Estimates for ideal, clean interfaces

Tb (0001) on top of WN (101̄0); estimated r2SCAN+rVV10; work of separation W_sep 3.5 J/m2
Pmmn Ag3Sn(100) on Imma BaAg2(011); estimated r2SCAN+rVV10; work of separation W_sep 1.31 J/m2
YB₆ (110) on top of LaSn₃ (110); estimated r2SCAN+rVV10; work of separation W_sep 1.71 J/m2
Pd₄Se (100) on top of Al₆Ge₅ (101̄1); estimated r2SCAN+rVV10 (remark: this method failed a lab check: work of separation); work of separation W_sep 3.78 J/m2
Pm-3m TmTl(111) on Im-3m Ta(111); estimated r2SCAN+rVV10; work of separation W_sep 2.93 J/m2
Be(0001) on Ti5Si3(10−10) (Mn5Si3 structure); estimated r2SCAN+rVV10 (remark: this method has passed no lab check, and failed one on pairs that react); work of separation W_sep 3.15 J/m2
P-3m1 SrMg2As2(0001) on P-3m1 HfS2(0001); estimated r2SCAN+rVV10; work of separation W_sep 0.58 J/m2
Rh (110) on top of Au (111); estimated r2SCAN+rVV10; work of separation W_sep 3.1 J/m2